Machine-learning estimates, not calculations

compound	space group	case	theory	remark	result
β-SiC	-	vanadium interstitial neighboring a missing carbon atom	ML-predicted DFT-HSE06	-	binding energy of the complex (v<sub>C</sub><sup>1+</sup> + vanadium<sub>i</sub><sup>1+</sup> ⇌ (v<sub>C</sub>–vanadium<sub>i</sub>)<sup>2+</sup>, positive = bound) 2.24 eV
baddeleyite-type HfO<sub>2</sub>	-	missing oxygen atom neighboring oxygen-site iodine	surrogate DFT-HSE06	shallow levels aren't counted	(1+/1-) level relative to the valence band maximum 4.87 eV
HfZrO4	Pc	Al on Hf's site next to Zn on Hf's site, an ordered alloy	surrogate DFT-HSE06	-	binding energy of the complex (Al<sub>Hf</sub><sup>1-</sup> + Zn<sub>Hf</sub><sup>4-</sup> ⇌ (Al<sub>Hf</sub>–Zn<sub>Hf</sub>)<sup>5-</sup>, positive = bound) 0 eV